1. ordered Ba0.5Ca0.5AuSi in P-3m1, No. 164: ML-r2SCAN meta-GGA (remark: probably metallic, and in good metals electrons carry most of the heat) κph,min 0.552 W/mK
2. titanium nickel nitride (TiNiN) in P-62m, No. 189: ML-r2SCAN meta-GGA (remark: probably metallic, and in good metals electrons carry most of the heat) κph,min 2.01 W/mK
3. yttrium tantalum carbide (YTa4C4) in I4/m, No. 87: ML-r2SCAN meta-GGA (remark: probably metallic, and in good metals electrons carry most of the heat) κph,min 1.33 W/mK
4. Y5InS4 in I4/m: ML-r2SCAN+rVV10 (remark: probably metallic, and in good metals electrons carry most of the heat) κph,min 0.824 W/mK
5. intermetallic SrPtAgAl5 in Imm2, No. 44: ML-r2SCAN meta-GGA (remark: probably metallic, and in good metals electrons carry most of the heat) κph,min 0.86 W/mK
6. radium palladium fluoride (RaPd2F6) in P-31m, No. 162: ML-r2SCAN+U κph,min 0.550 W/mK
7. Sr2CaIn2O6 in I4/mmm: ML-r2SCAN meta-GGA κph,min 0.99 W/mK
8. Ba2Ca6Y3NbSe8S8 in I4/mmm, No. 139: ML-r2SCAN+rVV10 κph,min 0.674 W/mK
9. HoY3Mn4Ni4 in P4mm: ML-r2SCAN meta-GGA (remark: probably metallic, and in good metals electrons carry most of the heat) κph,min 0.747 W/mK
10. intermetallic Ca12Cu6Ag in Im-3, No. 204: ML-r2SCAN meta-GGA (remark: probably metallic, and in good metals electrons carry most of the heat) κph,min 0.469 W/mK
11. intermetallic BaAuIn2Al in I4mm, No. 107: ML-r2SCAN meta-GGA (remark: probably metallic, and in good metals electrons carry most of the heat) κph,min 0.471 W/mK
12. KBrO3 (potassium bromate) in P21/c, No. 14: ML-r2SCAN meta-GGA κph,min 0.607 W/mK